## SrIn2ZrN4 (space group R-3m), Al on Sr's site, in the growth that favours it most
ML-r2SCAN with HSE06 band edges results
remark: further charges may be stable
formation energy with the Fermi level at midgap: 1.22 eV

## Ba2AgSi3 (space group Fmmm)
ML-r²SCAN results
bare plasma frequency ωpl: 1.15 eV

## K3SiTe3 (space group C2/m), (101) surface
ML-r2SCAN+rVV10 results
ionisation energy: 3.91 eV

## KCu3SeS (space group P3m1)
ML-r2SCAN+rVV10 results
effective mass of electrons: 0.45 m_0

## ML WSSe (Se side down)/HfSiS interface
ML-r2SCAN+rVV10 with HSE06 band edges results
remark: this method failed a lab check
electron Schottky barrier: 1.48 eV

## amorphous iron-titanium-niobium (42 at.% Fe, 36 at.% Ti and 22 at.% Nb)
ML-r²SCAN results
remark: a learned potential made the glass
formation energy per atom (E_form): 0.09 eV/atom

## hexagonal close-packed lutecium, isolated In solute atom
ML-r²SCAN results
solution energy relative to the elemental solute: -1.12 eV

## trigonal thulium oxysulfide (01-11) on tetragonal AlInAs2 (001) [zincblende (100)]
ML-r2SCAN+rVV10 with HSE06 band edges results
remark: 4f levels left out
valence-band offset (film minus the substrate): -1.90 eV